A machine-learned model estimated all of the following values to approximate the stated functional; they are not calculations or measurements. Some random noise has been added.

The predicted bulk-to-interface segregation energy for Si occupying one Ge site located at the Ge(111)/LaPt2 boundary (remark: an idealized interface), using ML-estimated r2SCAN, is about -0.11 eV.
The ML-estimated r2SCAN result for the best-site segregation energy of one Bi atom in place of a host Ge atom placed at the Nb5Si3-on-Ge(111) interface (remark: an idealized interface) is -1.2 eV.
The best-site segregation energy for the Ti interstitial at the amorphous HfSiO4/Si(001) interface (remark: an idealized interface; a learned potential made the glass), according to ML-estimated r2SCAN, is 0.2 eV.
Entry for the Sc_i defect at the Lu3Si5/Si(111) interface (remark: an idealized interface): ML-estimated r2SCAN segregation energy (energy change on moving the dopant from inside the semiconductor to its most stable interface site) = -0.1 eV.
With the ML-estimated r2SCAN functional, the minimum segregation energy (interface minus semiconductor interior, at the most favourable site) for Cu at an interstitial site sitting between the HfOs film and the Si(110) surface (remark: an idealized interface) works out to about -1.7 eV.
As for Zr at an interstitial site at the interface of Pd2As on Si(001) (remark: an idealized interface), the energy of segregation (dopant at the optimal interface site minus dopant in the semiconductor) with ML-estimated r2SCAN comes out at -2.0 eV.
